Estimates, from a fitted model

compound | ML-estimated thermal conductivity [W m⁻¹ K⁻¹]
CaZn3Fe2Si3P8: 3.67
Sr3RuO5: 2.52
Ce2N2S (P1): 5.5
C3CdNiO7: 3.03
NiAg2GeSe4: 0.52
Sb3P3Os2Se13: 1.38
molybdenum tungsten sulfide (Mo0.08W0.92S2): 91
KEr6CCl12: 0.85
sodium yttrium lutetium fluoride (NaY0.68Lu0.32F4): 3.56
Tb5(GeSb)2: 2.69
zinc cadmium oxide (Zn0.76Cd0.24O): 13.0
intermetallic HfFe: 57
chalcopyrite BeGeAs2: 36.2
indium potassium phosphide (InK3P2): 1.52
lithium lanthanum lutetium fluoride (Li2LaLuF8): 3.48
Ca3Ge7O20Y2: 2.52
Al2.85Si0.15Ni5: 23.1
calcium strontium fluoride (Ca0.4Sr0.6F2): 3.95
Pr3GaZn2S8: 1.09
InSb6S4: 0.84
Sn2Sb2Te5: 0.54
In0.4B0.6As: 13.4
TiSbTe: 2.53
CaY2S4: 2.43